{"formula": "AlAs0.4375P0.5625/MgS0.75Te0.25 on GaAs(110)", "xc": "ML-HSE06+SOC", "remark": "this method failed a lab check", "electron barrier from the first layer into the second [eV]": 0.35}
{"formula": "interface of In0.3125Ga0.6875As0.25Sb0.75 with ZnTe grown on InP(001)", "xc": "ML-HSE06+SOC", "remark": "this method failed a lab check", "hole barrier from the first layer into the second [eV]": 0.72}
{"formula": "a-Ge40In22Te38", "xc": "ML-r2SCAN", "remark": "a learned potential made the glass", "static dielectric constant": 29.9}
{"formula": "MnTm2Ge4O12", "sg": "No. 67", "xc": "ML-r²SCAN+U", "bulk modulus [GPa]": 145}